Approximate values from a learned model (not calculations).

ML-r²SCAN predicts that amorphous Si96Sr4 oxynitride with 15% N (remark: a learned potential made the glass) has a formation energy per atom of -2.58 eV per atom.